crystal; space group; system; theory; result
Np2InS4(0 0 1); #107; -; an ML model of the study of adsorption in HSE06 (starting from r2SCAN's structures); ΔE_ads(CO) at the HSE06 level -0.34 eV
TiNb3C4; R-3m; (01-18) surface; an ML model of the study of adsorption in HSE06+D4 (starting from r2SCAN's structures); hydrogen adsorption energy E_ads at the HSE06-D4 level -0.06 eV
BaAl4S7(0 0 1); #15; -; an ML model of the study of adsorption in HSE06 (starting from r2SCAN's structures); HSE06-calculated fluorine adsorption energy ΔE_F 0.29 eV
Pd7Sn(3 1 1); #225; -; ML-RPBE; E_ads(O) from RPBE 1.27 eV
IrTe3; Im-3; (321) surface; an ML model of the study of adsorption in HSE06+D4 (starting from r2SCAN's structures); sulfur adsorption energy E_ads at the HSE06-D4 level -0.09 eV
KNbW6S14(12-31); #174; -; an ML model of the study of adsorption in HSE06 (starting from r2SCAN's structures); ΔE_ads(NH3) at the HSE06 level -1.41 eV
B2P2O7F2; R-3; (10-11) surface; an ML model of the study of adsorption in HSE06+D4 (starting from r2SCAN's structures); CO adsorption energy (HSE06+D4) -0.37 eV
Nb6Ni14Rh3(1 0 0); #99; -; ML-RPBE; E_ads(C) from RPBE 1.52 eV
Al11Tl2Ga2Ag9(10-13); #156; -; ML-r²SCAN; E_ads of CO (r2SCAN) -0.61 eV
Be3Mg2(0 0 1); #83; -; ML-RPBE; DFT-RPBE CO adsorption energy -1.09 eV
GeSnO4; C2/m; (001) surface; an ML model of the study of adsorption in HSE06+D4 (starting from r2SCAN's structures); fluorine adsorption energy E_ads at the HSE06-D4 level 1.77 eV
Ni3O4(2 0 1); #65; -; an ML model of the study of adsorption in HSE06+D4 (starting from r2SCAN's structures); sulfur adsorption energy E_ads at the HSE06-D4 level -0.09 eV
Sr4Zn3In(0 0 1); #139; -; ML-RPBE; DFT-RPBE OOH adsorption energy 1.97 eV
Mg2Pd8Ta(1 1 2); #12; -; an ML model of the study of adsorption in HSE06 (starting from r2SCAN's structures); HSE06-calculated hydrogen adsorption energy ΔE_H -0.66 eV
InTi4N2; R-3m; (0001) surface; ML-RPBE; DFT-RPBE OH adsorption energy -2.37 eV
BaNi5Si2(1 0 5); #71; -; ML-r²SCAN; E_ads(H) from r2SCAN -0.78 eV
Pd8Sb2Te; C2/m; (101) surface; ML-RPBE; DFT-RPBE CH3 adsorption energy 1.17 eV
FeIr6Ga5(0 1 7); #71; -; ML-RPBE; DFT-RPBE OH adsorption energy 0.10 eV
Be7Hg8Ir2S18(1 0 0); #115; -; ML-RPBE; E_ads(H) from RPBE -0.25 eV
Ba2RhAgN; P4/mmm; (110) surface; ML-RPBE; E_ads(H) from RPBE -0.36 eV
CrPO4(0 1 0); #63; -; an ML model of the study of adsorption in HSE06 (starting from r2SCAN's structures); HSE06-calculated hydrogen adsorption energy ΔE_H -0.55 eV
Li7Mg2(10-12); #164; -; ML-r²SCAN; E_ads of CO (r2SCAN) -1.27 eV
La4Cu3RuSi4; P-4m2; (001) surface; ML-RPBE; DFT-RPBE CO adsorption energy -1.25 eV
SrIn2N2(10-10); #194; -; an ML model of the study of adsorption in HSE06+D4 (starting from r2SCAN+rVV10's structures); sulfur adsorption energy E_ads at the HSE06-D4 level -1.17 eV
ZnS(20-21); #164; -; an ML model of the study of adsorption in HSE06 (starting from r2SCAN's structures); HSE06-calculated sulfur adsorption energy ΔE_S 1.14 eV
Ni2Si(CN)8(3 2 1); #140; -; an ML model of the study of adsorption in HSE06+D4 (starting from r2SCAN's structures); oxygen adsorption energy E_ads at the HSE06-D4 level 1.39 eV
Zn4PS2I(0 0 1); #121; -; ML-RPBE; E_ads(N) from RPBE 1.92 eV
ZrMgH; P4/nmm; (001) surface; ML-RPBE; E_ads(O) from RPBE -1.93 eV
PtPdP(2 1 0); #62; -; ML-RPBE; E_ads(H) from RPBE -0.20 eV
La6Ge3S14; P3; (11-20) surface; ML-RPBE; DFT-RPBE CO adsorption energy -0.39 eV
NiAu2Te2(0 0 1); #5; -; ML-RPBE; E_ads(O) from RPBE 2.22 eV
MnFeHfN3(1 0 1); #62; -; ML-r²SCAN; E_ads of H2O (r2SCAN) -0.92 eV